# Surrogate-model predictions for materials that may not exist

Sr2Pd2Ga [Fdd2] by ML-r2SCAN -> ΔHf -0.70 eV per atom
SrEu3Ni8Sb8 [P21/m] by ML-r2SCAN -> ΔHf -0.60 eV per atom
NbSi3O9 [Cc] by ML-r²SCAN+U -> ΔHf -2.81 eV per atom
Hf3P2S3 [P3m1] by ML-r²SCAN+rVV10 -> ΔHf -1.52 eV per atom